Estimates for ideal, clean interfaces

Task: estimate the ML-estimated r²SCAN+rVV10 result for P6₃/mcm Ta₅N₆(0001)/I4/mcm Ta₂Si(112).
Answer: work per unit area to separate the interface into two free surfaces 4.1 J/m²

Task: estimate the ML-estimated r²SCAN+rVV10 result for Fm-3m LuS(100) on Pm-3m SrHg(100).
Answer: work per unit area to separate the interface into two free surfaces 1.45 J/m²

Task: estimate the ML-estimated r²SCAN+rVV10 result for P21/m HfS3(001) on R-3m KLaO2(10-14).
Answer: work per unit area to separate the interface into two free surfaces 0.47 J/m²

Task: estimate the ML-estimated r²SCAN+rVV10 result for Fm-3m YB₁₂(111)/P6/mmm FeSn(10-10).
Answer: work per unit area to separate the interface into two free surfaces 3.43 J/m²